Neural-network predictions.

[ML-r2SCAN+rVV10] P-3m1 TiTe2(0001) on P-4m2 AlInP2(001) [zincblende (100)], fit 4: interfacial dipole energy = 0.20 eV
[ML-r2SCAN+rVV10] LaNi2(110)/MgO(100) junction: interfacial dipole energy = 0.98 eV
[ML-r2SCAN+rVV10] TiGa3(112)/Si(100) junction: interfacial dipole energy = -0.61 eV
[ML-r2SCAN+rVV10] K2PdCl4(100)/BeTe(110) junction, fit 3: interfacial dipole energy = -0.62 eV
[ML-r2SCAN+rVV10] F-43m TaRuSb(100) on P-3m1 HfS2(0001): interfacial dipole energy = -1.06 eV
[ML-r2SCAN+rVV10] InGaSb2(100) [zincblende (110)]/NiSi3P4(100) junction: interfacial dipole energy = -0.76 eV
[ML-r2SCAN+rVV10] ZnF2(101)/KCl(100) junction: interfacial dipole energy = 1.46 eV
[ML-r2SCAN+rVV10] TaAs(103)/AlN(0001)A junction: interfacial dipole energy = 0.72 eV
[ML-r2SCAN+rVV10] Li2Te(111)/InGaP2(100) [zincblende (110)] junction: interfacial dipole energy = -1.26 eV
[ML-r2SCAN+rVV10] Fm-3m AgCl(100) on R-3m AgScO2(01-12): interfacial dipole energy = 0.24 eV
[ML-r2SCAN+rVV10] Li2O(111)/CaS(100) junction, fit 2: interfacial dipole energy = -1.14 eV
[ML-r2SCAN+rVV10] IrP3(100)/GaTe(20-1) junction: interfacial dipole energy = 0.62 eV